A fitted model's guesses (not simulated directly).

ML-r2SCAN+rVV10 run on melt-quenched amorphous Ta0.54Hf0.3Zr0.16O2.27 (remark: a learned potential made the glass) finished: mass density = 7.89 g/cc
ML-r²SCAN run on a-Ni0.53Mo0.25Ta0.22 (remark: a learned potential made the glass) finished: mass density = 11.79 g/cc
ML-r2SCAN+rVV10 run on melt-quenched amorphous silicon magnesium boron oxynitride (Mg/(Si+Mg+B) = 0.27, B/(Si+Mg+B) = 0.14, N/(N+O) = 0.28) (remark: a learned potential made the glass) finished: mass density = 2.64 g/cc
ML-r2SCAN+rVV10 run on amorphous Ni65Ir35 oxide (remark: a learned potential made the glass) finished: mass density = 7.97 g/cc
ML-r2SCAN+rVV10 run on melt-quenched amorphous Hf0.5Al0.35La0.15O1.75 (remark: a learned potential made the glass) finished: mass density = 7.12 g/cc
ML-r2SCAN+rVV10 run on melt-quenched amorphous In0.51Zn0.39Bi0.1O1.305 (remark: a learned potential made the glass) finished: mass density = 6.72 g/cc
ML-r2SCAN+rVV10 run on melt-quenched amorphous Nb0.59Ta0.23Zr0.18O2.41 (remark: a learned potential made the glass) finished: mass density = 5.19 g/cc
ML-r2SCAN+rVV10 run on melt-quenched amorphous hafnium barium oxynitride (Ba/(Hf+Ba) = 0.37, N/(N+O) = 0.44) (remark: a learned potential made the glass) finished: mass density = 7.70 g/cc